Approximate values: calculated results with some random noise added.

The table lists the approximate r2SCAN (VASP, relaxed) shift of the electron barrier for the P_Si defect at film site 2 of Si/a-Ti0.50Si0.50 interface sample 23 (coordination environment: 5 Ti, 2 Si) as -0.1 eV.
System: Ta dissolved in Ru at 850 K; functional: approximate DFT (r2SCAN); segregation energy at the deepest site: -0.52 eV.
Using approximate DFT (r2SCAN), we find that the migration barrier (in all three dimensions) for diffusion of interstitial Al in zinc-blende ZnS (+1 charge state) is 1.05 eV.
As for substitutional S on the Ge site at the GaAs/Ge(110) interface (1.46×10¹⁴/cm²) (remark: another sort of site lies lower), the shift of the band offsets (GaAs less Ge) with approximate hybrid DFT (HSE06) comes out at about 0.4 eV.
Modelling the N-Sr pair (N_O–Sr_Hf) in ferroelectric orthorhombic HfO2 (remark: the host may rearrange around N_O–Sr_Hf(+3)) with approximate hybrid DFT (HSE06), one finds that the metastable transition level above valence band (+4/+3) is 0.26 eV.
